At the ML-r2SCAN+U level, a neutral oxygen vacancy in CuAlBO4 [#62] (O-rich conditions) shows a defect formation energy of 4.16 eV.